At the ML-r2SCAN+rVV10 with HSE06 band edges level, a film of P6₃/mmc Ti(0001) on R3c LiTaO₃(11-20) (remark: this method failed a lab check) shows an electron barrier height of 0.62 eV. At the ML-r2SCAN+rVV10 with HSE06 band edges level, a film of P6₃/mmc Dy(10-10) on F-43m BeS(110) (remark: this method failed a lab check; 4f levels left out) shows an electron barrier height of 1.05 eV. According to ML-r2SCAN+rVV10 with HSE06 band edges, a film of I4/mcm Cr₅B₃(101) on Fdd2 Au₂O₃(010) (remark: this method failed a lab check) has an electron barrier height of 1.22 eV. At the ML-r2SCAN+rVV10 with HSE06 band edges level, a film of P6₂22 NbGe₂(0001) on R-3m CdCl₂(0001) (remark: this method failed a lab check) shows an electron barrier height of 0.33 eV. According to ML-r2SCAN+rVV10 with HSE06 band edges, a film of P4/mmm TiAl(101) on Fm-3m LiBr(100) (remark: this method failed a lab check) has an electron barrier height of 2.28 eV. At the ML-r2SCAN+rVV10 with HSE06 band edges level, Fm-3m LuS(100) on R-3m Ba3V2O8(01-12) (remark: this method failed a lab check) shows an electron barrier height of 0.42 eV. At the ML-r2SCAN+rVV10 with HSE06 band edges level, a film of Cmcm TiSi₂(021) on P6₃mc GaN(0001)A, coincidence cell 3 (remark: this method failed a lab check) shows an electron barrier height of 0.93 eV. At the ML-r2SCAN+rVV10 with HSE06 band edges level, a film of Fm-3m LaBi(100) on F-43m BAs(100) (remark: this method failed a lab check) shows an electron barrier height of 1.46 eV. According to ML-r2SCAN+rVV10 with HSE06 band edges, a film of Pm-3m TmTl(111) on Fm-3m RbBr(100) (remark: this method failed a lab check; 4f levels left out) has an electron barrier height of 0.48 eV. According to ML-r2SCAN+rVV10 with HSE06 band edges, a film of Fm-3m Rh(110) on Fm-3m GeTe(100) (remark: this method failed a lab check) has an electron barrier height of 0.40 eV. According to ML-r2SCAN+rVV10 with HSE06 band edges, a film of P4/mmm FePt(101) on I-42m Cu₂HgSiTe₄(110) (remark: this method failed a lab check) has an electron barrier height of 0.28 eV. According to ML-r2SCAN+rVV10 with HSE06 band edges, a film of Fm-3m ScSb(100) on P4₂/mnm Bi₂MgO₆(110) (remark: this method failed a lab check) has an electron barrier height of -0.95 eV. According to ML-r2SCAN+rVV10 with HSE06 band edges, a film of Cmcm ScSi(001) on P4₁2₁2 TeO₂(100) (remark: this method failed a lab check) has an electron barrier height of 1.27 eV. According to ML-r2SCAN+rVV10 with HSE06 band edges, a film of Fm-3m Cu(111) on P-3m1 ThCu₂P₂(0001) (remark: this method failed a lab check) has an electron barrier height of -0.10 eV. According to ML-r2SCAN+rVV10 with HSE06 band edges, Pm-3m HoRh(110) on Pm-3m LaAlO3(110) (remark: this method failed a lab check; 4f levels left out) has an electron barrier height of 0.70 eV. According to ML-r2SCAN+rVV10 with HSE06 band edges, a film of C2/m NbAs₂(001) on R-3c Al₂O₃(01-12) (remark: this method failed a lab check) has an electron barrier height of 3.54 eV. According to ML-r2SCAN+rVV10 with HSE06 band edges, a film of P6₃/mmc Ru(10-11) on P4/nmm BaHI(001) (remark: this method failed a lab check) has an electron barrier height of 1.33 eV. At the ML-r2SCAN+rVV10 with HSE06 band edges level, a film of R-3m PdCoO₂(0001) on Fm-3m K₂PtCl₆(100) (remark: this method failed a lab check) shows an electron barrier height of 0.55 eV. According to ML-r2SCAN+rVV10 with HSE06 band edges, a film of Fm-3m CoSi₂(110) on Fd-3m CoAl₂O₄(110), coincidence cell 2 (remark: this method failed a lab check) has an electron barrier height of 2.62 eV. At the ML-r2SCAN+rVV10 with HSE06 band edges level, a film of Fm-3m Au(100) on P-4m2 InGaAs₂(001) [zincblende (100)] (remark: this method failed a lab check) shows an electron barrier height of 0.22 eV. At the ML-r2SCAN+rVV10 with HSE06 band edges level, a film of Ccce AuSn₄(010) on R-3m BaPdF₆(10-10) (remark: this method failed a lab check) shows an electron barrier height of 0.68 eV. At the ML-r2SCAN+rVV10 with HSE06 band edges level, a film of Cmcm TiSi₂(010) on C2/c VS₄(11-1) (remark: this method failed a lab check) shows an electron barrier height of 0.95 eV. According to ML-r2SCAN+rVV10 with HSE06 band edges, Fm-3m YB12(111) on R-3m In4C3(0001) (remark: this method failed a lab check) has an electron barrier height of 0.27 eV. According to ML-r2SCAN+rVV10 with HSE06 band edges, a film of R3m NiS(02-21) on I-42m Cu₂CdGeTe₄(110) (remark: this method failed a lab check) has an electron barrier height of 0.34 eV.